Surrogate-model predictions

Crystal  Case  Method  Diffusion barrier [eV]
ZnTe  P(i) [-1], zinc-blende  surrogate r2SCAN  0.8